Learned estimates of DFT results for real and hypothetical materials (not simulated directly):

rhombohedral Sn$_3$BaO$_4$ in R3m, No. 160, N$_\text{O}$ center, in the growth that favours it most by ML-r2SCAN with HSE06 band edges (remark: further charges may be stable) -> formation energy with Fermi level in mid gap 1.9 eV
Pnma Sr3GeO(100) on I-42d CuInS2(110), fit 2 by ML-r2SCAN+rVV10 (remark: this method failed a lab check) -> work of separation 1.6 J/m²